formula	symmetry	method	effective mass of holes in the a–b plane [mₑ]
HgZnS2	I-42d	ML-r²SCAN	0.82